Source of all values: a machine-learned model estimating the named method's output, not calculations or measurements. Some random noise has been added.

The ML-estimated r2SCAN result for the segregation energy (best interface site versus semiconductor bulk, negative values favour pile-up) of one As atom in place of a host Si atom at the interface that Si(001) forms with ScB2 (remark: an idealized interface) is -1.39 eV.
For zinc-blende AlAs containing one Au atom in an interstitial position and the Ga_Al substitutional defect as nearest neighbours, ML-estimated HSE06 gives the neutral-pair binding energy (positive when the pair is more stable than its separate neutral parts) as 1.1 eV.
The ML-estimated HSE06 functional places the defect-pair binding energy (all species neutral, positive for attraction) for a complex of one F atom in place of a host C atom and the Cu interstitial at nearest-neighbour separation in diamond at about 6.8 eV.
For N occupying one Si site and one Na atom in place of a host Ge atom side by side in SiGe (F-43m), the pair stabilization energy (energy saved by combining two neutral defects into a neutral complex) at the ML-estimated HSE06 level of theory is about 3.1 eV.
Using ML-estimated HSE06, we find that the neutral-pair binding energy (positive when the pair is more stable than its separate neutral parts) for a defect pair in HfZrO4 (Pc) with a single Be atom replacing Zr next to a vacancy left by a missing Hf atom is 0.3 eV.
For the N adatom and the Al adatom in adjacent positions in the monolayer MoSe2 lattice, the ML-estimated HSE06 neutral complex binding energy is about 1.53 eV.
Density functional theory with ML-estimated HSE06 puts the binding energy (cost of moving the two defects far apart, all species neutral) for a defect pair in orthorhombic Si2N2O with a single Ag atom replacing N next to the Ga_N substitutional defect at 1.3 eV.
ML-estimated HSE06 puts the overall binding energy for a vacancy with two In and two B on neighbouring lattice sites in Si (Fd-3m) (remark: all defects neutral) at 4.3 eV.
System: the nearest-neighbour pair of La occupying one Ge site and the Ta-on-Ge substitution in germanium (remark: all defects neutral); functional: ML-estimated HSE06; pairwise binding energy: 3.0 eV.
For the defect-pair binding energy of a pair of adjacent defects in Ge comprising Ti at an interstitial site and substitutional Hf on the Ge site (remark: all defects neutral), ML-estimated HSE06 yields about 1.6 eV.
